These calculated values have been blurred a little, so none is exact

compound  space group  case  functional  remark  result
wurtzite GaN  P63mc  complex of a B atom occupying a Ga site and O substituting for N  approximate HSE06  -  pair binding energy at total charge +1 0.35 eV
monoclinic HfO2  P21/c  Si_Hf-F_i complex  approximate HSE06  the host may rearrange around Si_Hf–F_i(0); Si_Hf–F_i can rearrange into a lower defect; the host may rearrange around F_i(0); F_i can rearrange into a lower defect  charge-neutral pair binding energy 1.93 eV
alpha-Al2O3  R-3c  nearest-neighbor pair of Ti in place of one Al atom and Si on the Al site  approximate HSE06  some electrons of Si_Al(-3) may be the host's own  reaction energy gain for Si_Al(-3) + Ti_Al(-1) → Si_Al–Ti_Al(-4) -0.11 eV
h-BN  P63/mmc  substitutional Al on the B site with a single B vacancy as its nearest neighbour  approximate HSE06  v_B can rearrange into a lower defect  pair binding energy (Al_B(0) + v_B(-1) → Al_B–v_B(-1)) 1.42 eV
monoclinic ZrO2  -  La_Zr-F_i pair  approximate HSE06  F_i can rearrange into a lower defect  binding energy (positive if they attract) (La_Zr(-1) + F_i(-1) → La_Zr–F_i(-2)) 0.82 eV
hexagonal La2O3  -  N_O-Sr_La pair  approximate HSE06  the host may rearrange around N_O–Sr_La(+1); the host may rearrange around N_O(+2)  binding energy (positive if they attract) (N_O(+2) + Sr_La(-1) → N_O–Sr_La(+1)) 0.84 eV
rutile SnO2  P42/mnm  Sb_Sn-Ta_Sn complex  approximate HSE06  -  binding energy (positive if they attract) (between neutral defects) 0.05 eV
crystalline InGaZnO4, with Ga and Zn ordered in rows  -  Hf_In-Li_Zn complex  approximate HSE06  -  binding energy when E_F lies at the conduction band's bottom 0.45 eV
wurtzite AlN  -  Li in place of one Al atom next to Mg on the Al site  approximate HSE06  -  complex binding energy, Li_Al(0) + Mg_Al(-1) → Li_Al–Mg_Al(-1) 0.45 eV
α-quartz SiO2  -  Al_Si-As_Si complex  approximate HSE06  -  equilibrium binding energy at the valence band's top 0.15 eV
germanium  -  first-neighbour pair formed by an extra F atom between lattice sites and the Ge vacancy  approximate HSE06  -  association energy for v_Ge(0) + F_i(+1) → v_Ge–F_i(+1) 1.6 eV
4H-SiC  -  beryllium at a silicon site paired with a Ge_Si substitution  approximate HSE06  -  binding energy (positive if they attract) (Be_Si(-1) + Ge_Si(0) → Be_Si–Ge_Si(-1)) 0.06 eV